However they are worded, all statements below give machine-learned estimates of the named method's results, not calculations or measurements. Some random noise has been added.

The short answer is that the estimated HSE06 neutral-interstitial binding energy for Si (Fd-3m) containing one Al atom in an interstitial position attached to a vacancy decorated with one Zn on adjacent substitutional sites is 4.7 eV.
The estimated HSE06 functional places the pair stabilization energy (energy saved by combining two neutral defects into a neutral complex) for a defect pair in SiGe (F-43m) with one Hf atom in place of a host Ge atom next to Mg at a site normally held by Si at about 1.05 eV.
For the first-neighbour pair formed by the C_Ge substitutional defect and interstitial N in Ge (Fd-3m) (remark: all defects neutral), the defect-defect binding energy at the estimated HSE06 level of theory is 1.35 eV.
This section concerns Si containing one N atom in an interstitial position attached to the dopant-decorated vacancy C2V, whose trap binding energy (last interstitial only, all species neutral, positive if trapped) in estimated HSE06 is 2.9 eV.
For the neutral complex binding energy for the Pt_Ge substitutional defect and an interstitial Cr atom in adjacent positions in the SiGe (F-43m) lattice, the estimated HSE06 value is about 1.6 eV.
Our estimated HSE06 estimate of the binding energy (drop in energy from two distant neutral defects to one neutral pair) for interstitial W paired with a single Mg atom replacing Si at nearest-neighbour distance in SiGe, ordered as zinc blende (the real alloy is random) is about 1.83 eV.
For the nearest-neighbour configuration of O occupying one Si site and In substituting for Ge in SiGe (remark: all defects neutral), the binding energy expected from estimated HSE06 is about 2.0 eV.
With the estimated HSE06 functional, the interstitial trapping energy for interstitial Mn held at a cluster of two Ge substituted next to a vacancy in Si (Fd-3m) (remark: all defects neutral) works out to 3.6 eV.
Next is an interstitial Al atom with Ru on the Si sublattice as its nearest neighbour in silicon (remark: all defects neutral), where estimated HSE06 puts the pair binding energy at 2.5 eV.
What does estimated HSE06 give for the neutral binding energy (referenced to the two isolated neutral defects, positive if pairing is favoured) of an extra Li atom between lattice sites directly beside a substitutional Al atom in Ge (Fd-3m)? about 1.1 eV.
Question: For the Mn interstitial held at the vacancy-dopant cluster SiV in germanium (remark: all defects neutral), what is the interstitial-to-cluster binding energy in estimated HSE06? Answer: 4.1 eV.
According to estimated HSE06, the capture energy (drop in energy on adding one neutral interstitial to the neutral cluster) for an extra Mn atom between lattice sites attached to a vacancy decorated with one Mg on adjacent substitutional sites in germanium equals 2.34 eV.
We report the estimated HSE06 neutral-pair binding energy (positive when the pair is more stable than its separate neutral parts) for one Fe atom in place of a host Si atom in the first coordination shell of the Sc_Si substitutional defect in SiGe, ordered as zinc blende (the real alloy is random) as about 0.78 eV.
As for substitutional Ta on the Si site adjacent to Pt at a site normally held by Ge in SiGe, the pair binding strength (energy by which the neutral pair lies below its separate neutral constituents) with estimated HSE06 comes out at about 1.8 eV.
